# Neural-network predictions (not simulated directly)

orthorhombic TiRhSi$_2$ in Pnma was studied in ML-r2SCAN, where its longitudinal sound speed equals 6.98 km/s.
triclinic Bi$_2$MnGaO$_6$ in P1 was studied in ML-r2SCAN+U shifted to the HSE06 gap, where its onset of direct absorption at 1 per μm equals 2.88 eV.
Within ML-r2SCAN+rVV10, triclinic C$_8$H$_6$ClN$_3$O in P-1 is found to have a formation energy with spin-orbit coupling of -0.10 eV/atom.
rhombohedral Na$_2$Mn$_3$Br$_6$Cl$_2$ in R-3m was studied in ML-HSE06, where its predicted least direct gap equals 4.60 eV.